orthorhombic EuLu₃S₄ (space group Pmmm, orthorhombic) by ML-HSE06 -> predicted band gap 0.00 eV